# Neural-network predictions (not first-principles results)

| compound | theory | remark | density [g/cm3] |
|---|---|---|---|
| a-W0.47Ti0.27N0.26 | ML-r2SCAN | a learned potential made the glass | 12.6 |
| a-Pb0.45Si0.37Se0.18 | ML-r2SCAN+rVV10 | a learned potential made the glass | 6.3 |
| Fe0.75Ba0.11B0.14 metallic glass | ML-r2SCAN | a learned potential made the glass | 6.5 |
| amorphous silicon zirconium oxynitride (Zr/(Si+Zr) = 0.19, N/(N+O) = 0.47) | ML-r2SCAN+rVV10 | a learned potential made the glass | 3.3 |